# Estimates from a network trained on simulations for possibly hypothetical materials (not calculations)

Calculations on the (130) surface of CaAl2O4 [Pnma] with ML-DFT (PBEsol) yield an ionization potential of 5.45 eV.

Calculations on the (1 1 2) surface of scheelite YPO$_4$ (from the bulk band edges) with ML-r2SCAN meta-GGA yield an ionization potential of 8.02 eV.

Calculations on VNiB$_2$ [Pnma] with ML-r2SCAN meta-GGA yield a mean linear thermal expansion at 300 K of 6.9 ppm/K.

With ML-r²SCAN+rVV10, we obtain for SrSe (100) deposited on Te$_2$O$_5$ (001) (remark: this method failed a lab check) a work of separation of 0.67 J/m².

Calculations on a-SiB (atomic ratio Si:B = 24:76, mass density 2.350 g cm⁻³) with ML-r²SCAN+rVV10 (remark: a learned potential made the glass) yield a Young's modulus of 220 GPa.

With ML-r2SCAN meta-GGA, we obtain for CaZn$_3$In [Cmme] a plasma frequency of 5.81 eV.

With ML-r²SCAN with HSE06 band edges, we obtain for a Ta-on-Lu antisite defect in LuTaO$_4$ [P2/c] (remark: further charges may be stable) a transition level above valence band (+1/0) of 4.86 eV.

Calculations on CaCo$_2$GeC [Cmcm] with ML-r2SCAN meta-GGA yield a shear modulus of 75 GPa.

Calculations on amorphous tellurium bismuth oxide (Te$_{0.78}$Bi$_{0.22}$O$_{1.89}$) with ML-r2SCAN meta-GGA (remark: a learned potential made the glass) yield a static dielectric constant of 24.1.

Calculations on Cs$_2$Rb$_2$Ga$_3$FeCl$_{16}$ [C2/m] with ML-r²SCAN+U+rVV10 (remark: without LO-TO splitting) yield a highest zone-center phonon of 381 cm-1.

With ML-r²SCAN with HSE06 band edges, we obtain for Cr replacing Cd in Suzuki phase Na$_6$CdCl$_8$ (remark: further charges may be stable) a transition level above valence band (0/-1) of 5.06 eV.

Calculations on C$_{14}$H$_{14}$Cl$_2$CuN$_2$O$_2$ [P$\bar{1}$] with ML-r²SCAN+rVV10 yield a hole mass of 15.7 m_e.